Estimated by a model fitted to DFT

{"compound": "HfZrO4", "space_group": "Pc", "system": "Cd in place of one Zr atom paired with a La_Zr substitution, an ordered alloy", "method": "ML-HSE06", "binding energy for all-neutral constituents [eV]": 0.79}
{"compound": "α-Al2O3", "system": "Sn at an Al site paired with a Be interstitial", "method": "estimated HSE06", "pair binding energy for a Fermi level at the conduction band's bottom [eV]": 1.06}